Surrogate-model predictions

Fm-3m Co2MnSi(110) on P4/nmm NdOBr(001) by surrogate r2SCAN+rVV10 (remark: this method failed a lab check: work of separation) -> work of separation 0.3 J/m^2
orthorhombic ScGe(010)/hexagonal PtSn(101̄0) stack by surrogate r2SCAN+rVV10 -> work of separation 1.93 J/m^2
cubic AlP(100)/cubic RuSi(100) stack by surrogate r2SCAN+rVV10 -> work of separation 2.58 J/m^2
film of Mo(110) on Cu₂O(111) (cuprite type) by surrogate r2SCAN+rVV10 (remark: this method failed a lab check: a work of adhesion's change between two substrates) -> work of separation 3.01 J/m^2
hexagonal Er(101̄1)/cubic DyH₂(110) stack by surrogate r2SCAN+rVV10 -> work of separation 1.77 J/m^2
Fm-3m Pd(100) on I4/mmm Ba2PbO4(001) by surrogate r2SCAN+rVV10 (remark: this method failed a lab check: work of separation) -> work of separation 1.15 J/m^2
hexagonal TaB₂(101̄1)/cubic Na₃OCl(110) stack by surrogate r2SCAN+rVV10 (remark: this method failed a lab check: work of separation) -> work of separation 0.54 J/m^2
hexagonal Hf₅Ge₃(101̄0)/tetragonal SrWO₄(001) stack by surrogate r2SCAN+rVV10 (remark: this method failed a lab check: work of separation) -> work of separation 1.92 J/m^2
P63/mmc CuS(0001) on Fm-3m NdTe(100) by surrogate r2SCAN+rVV10 -> work of separation 1.84 J/m^2
Fd-3m YNi2(100) on Fm-3m LiCl(100) by surrogate r2SCAN+rVV10 (remark: this method failed a lab check: work of separation) -> work of separation 0.6 J/m^2
cubic YZn(100)/cubic Pb(100) stack by surrogate r2SCAN+rVV10 -> work of separation 2.18 J/m^2
Fm-3m ScSe(100) on Im-3m Fe(110) by surrogate r2SCAN+rVV10 -> work of separation 2.14 J/m^2
trigonal SiO₂(011̄1)/orthorhombic NdScO₃(100) stack by surrogate r2SCAN+rVV10 -> work of separation 2.42 J/m^2
Fd-3m CoCr2O4(110) on Pbam Bi2Al4O9(100) by surrogate r2SCAN+rVV10 -> work of separation 1.54 J/m^2
cubic SrO(100)/rhombohedral CdCN₂(112̄0) stack by surrogate r2SCAN+rVV10 -> work of separation 0.62 J/m^2
cubic LaCd(110)/trigonal CaI₂(0001) stack by surrogate r2SCAN+rVV10 (remark: this method failed a lab check: work of separation) -> work of separation 0.3 J/m^2